Neural-network predictions for possibly hypothetical materials (not calculations):

We ran ML-DFT (r2SCAN) on YPd₅Ga₇ (space group Imm2) and found that its Drude plasma energy ħΩ_p is 3.56 eV.
When NaLaRh₂Sb₂ (space group P3̄m1) is calculated with ML-DFT (r2SCAN), the Drude plasma energy ħΩ_p is 4.31 eV.
We ran ML-DFT (r2SCAN) on Y₁₇Ta₂AlRu₉ (space group P3̄m1) and found that its Drude plasma energy ħΩ_p is 2.00 eV.
We ran ML-DFT (r2SCAN) on ScIn₂Pd₉ (space group P4/mmm) and found that its Drude plasma energy ħΩ_p is 4.24 eV.